# Learned estimates of DFT results for materials that may not exist (not simulated directly)

formula	space group	system	theory	remark	result
NbRhPdAu	No. 119	-	ML-r²SCAN	-	sunlight absorbed by an opaque piece 42.1 %
distrontium diborate	No. 11	antisite Sr on the B sublattice, in the growth regime where the defect forms most readily	ML-r2SCAN with HSE06 band edges	further charges may be stable	formation energy with Fermi level at valence band top (charge +2) 1.99 eV
ZnSi5As4	No. 139	-	ML-r²SCAN	-	reflectance (450 nm) 47.2 %
NbHfIr	No. 62	-	ML-r²SCAN	-	mean interband ε2 from 800 to 2500 nm 40.4
YLaIr	No. 189	-	ML-r²SCAN	-	reflectance (550 nm) 43.2 %
P-3m1 Ge2As2Te5(0001) on P4/nmm LaOCl(001)	-	-	ML-r2SCAN+rVV10	-	shortest distance across 3.60 Å
Si12H16F6N2O4V2	No. 2	-	ML-r2SCAN+rVV10	-	distance to the next valence band of its spin 0.060 eV
Ba3Gd4O9	No. 146	-	ML-r²SCAN	-	vibrational free energy (200 K) 22.5 meV/atom
Al2InAs2IrSe9	P-1	-	ML-r²SCAN	-	density 5.13 g/cm³
Y3Au3Bi4	No. 220	Te at the Bi position, in the growth regime where the defect forms most readily	ML-r2SCAN+rVV10 with HSE06 band edges	further charges may be stable	formation energy with Fermi level at valence band top (charge 0) 1.06 eV
CaIrSn	No. 62	-	ML-r²SCAN	-	interband ε2 (0.5 eV) 57
BaCaZnP2	No. 36	-	ML-r2SCAN+rVV10	-	longitudinal sound speed 4.87 km/s